Every entry in this file is a machine-learned estimate of what the listed functional would return, not a calculated or measured result. Some random noise has been added.

Entry for the sodium interstitial held at a vacancy decorated with two S on adjacent substitutional sites in germanium (Ge): ML-predicted HSE06 interstitial trapping energy (energy before capture minus energy after, neutral charge states throughout) = 2.06 eV.
As for the Au(001)/β-gallia-type Ga$_2$O$_3$(010) junction incorporating boron at a coverage of 1 ML (remark: this method failed a lab check: a work of adhesion's change between two substrates), the interfacial work of separation (both surfaces relaxed, impurity retained by the one that binds it more strongly) with ML-predicted r2SCAN+rVV10 comes out at about 2.1 J m⁻².
What does ML-predicted HSE06 give for the association energy for neutral defects (positive if bound) of Cr at the Be position adjacent to Mg at the Be position (Cr_Be–Mg_Be) in bromellite (BeO)? 0.77 eV.
The ML-predicted HSE06 prediction for the trapping energy (energy released when the neutral cluster binds one more neutral interstitial) of diamond cubic Si (Fd$\bar{3}$m) containing one hafnium atom in an interstitial position attached to the vacancy-dopant cluster Sb4V is about 1.2 eV.
Based on ML-predicted r²SCAN, the segregation energy (final minus initial energy as the dopant leaves the semiconductor interior for the best interface site) for gallium on a host lattice site at the interface of Si(111) with an overlayer of YGa$_2$ (remark: an idealized interface) is estimated at -1.3 eV.
In ML-predicted r2SCAN+rVV10, the work of adhesion (energy per area to part the interface into relaxed surfaces, leaving the impurity where the energy is lower) associated with a layer of TiN(001) on a substrate of VB(111) with hydrogen impurities at 1.3e15 cm⁻² sandwiched between them (remark: this method has passed no lab check, and failed one on pairs that react) is 0.57 J m⁻².
The ML-predicted HSE06 result for the binding energy of the complex for neutral defects (energy cost of separating the pair) of Cr on Si's site next to Nb on Si's site in diamond cubic Si (Fd-3m) is 2.8 eV.
